Learned estimates of DFT results for materials that may not exist.

barium aluminum zirconium oxide (BaAl2ZrO6) in No. 4 by ML-GW (G0W0@r2SCAN) → estimated band gap 7.21 eV
NaSrV2PO9 in No. 2 by ML-HSE06 → estimated band gap 4.52 eV
Rb9Be10Tl6F40 in Pm by ML-HSE06 → estimated band gap 1.61 eV
potassium lanthanum tungsten oxide (KLaW2O8) in No. 164 by ML-HSE06 → estimated band gap 6.25 eV
vanadium copper bismuth oxide (V3Cu2Bi3O16) in No. 12 by ML-HSE06 → estimated band gap 0.74 eV
lanthanum yttrium tantalum oxide (LaYTa2O8) in No. 5 by ML-DD-r2SCANH with spin-orbit coupling → estimated band gap 6.58 eV
NaW2SbO8 in No. 5 by ML-HSEsol → estimated band gap 3.90 eV
yttrium gold sulfide (YAuS2) in No. 62 by ML-HSE06 → estimated band gap 2.83 eV
In8Te3Se16S in I4/m by ML-G0W0 with spin-orbit coupling → estimated band gap 2.07 eV
MnZrTeO6 in No. 150 by ML-HSE06 → estimated band gap 3.30 eV
Rb6Ag3Sb5Se17 in No. 15 by ML-GW (G0W0@HSE06) → estimated band gap 2.21 eV
MgIn2SiAgSe4 in P-3m1 by ML-HSE06 → estimated band gap 0.73 eV
Cs2CaMgBi2 in P-4m2 by ML-HSE06 → estimated band gap 1.22 eV
RuBiZn in P21/c by ML-HSE06 → estimated band gap 0.00 eV
barium lanthanum selenide (BaLa2Se4) in No. 64 by ML-HSE06 → estimated band gap 1.95 eV
LaScFeCoN4 in No. 2 by ML-HSE06 → estimated band gap 1.22 eV
intermetallic Sr5Pt2Sn in No. 140 by ML-HSE06 → estimated band gap 0.00 eV
Ga2Al2Ge9SiO26 in No. 2 by ML-HSE06 → estimated band gap 4.37 eV
Rb2Na2V2TeSe8 in No. 12 by ML-HSE06 → estimated band gap 1.62 eV
strontium silver arsenide (Sr5Ag2As2) in No. 12 by ML-HSE06 → estimated band gap 0.00 eV
BeGe2P2 in No. 87 by ML-HSE06 → estimated band gap 0.77 eV
barium radium thallium oxide (Ba3Ra3Tl4O8) in No. 176 by ML-HSE06 → estimated band gap 2.42 eV
cobalt rhodium telluride (CoRhTe4) in No. 14 by ML-HSE06 → estimated band gap 0.00 eV
LaYCoAlO6 in P21 by ML-HSE06 → estimated band gap 3.94 eV
Cs2SmYS4 in Pmma by ML-GW (G0W0@r2SCAN) (remark: 4f levels left out) → estimated band gap 3.78 eV
lutetium bismuth sulfide (LuBiS3) in No. 161 by ML-HSE06 → estimated band gap 2.48 eV
Cs2Ba2Y4Pb4O13 in No. 11 by ML-HSE06 → estimated band gap 2.93 eV
magnesium scandium oxide (MgSc10O16) in No. 160 by ML-HSE06 → estimated band gap 5.66 eV
Ga4Se3S3 in No. 165 by ML-HSE06 → estimated band gap 2.13 eV
RbPTeSe in P1 by ML-HSE06 → estimated band gap 1.78 eV
Zr2RuBrBi2 in No. 122 by ML-HSE06 → estimated band gap 0.00 eV
AmZn3O8·4H2O in No. 2 by ML-HSE06 → estimated band gap 2.72 eV